Q: What does ML-DFT-r2SCAN give for Pd5Ni in Cmmm, No. 65?
A: The ω_p is 5.69 eV.

Q: What does ML-DFT-r2SCAN give for Sn2TbF11 in I4/mcm, No. 140?
A: The formation enthalpy is -3.18 eV atom⁻¹.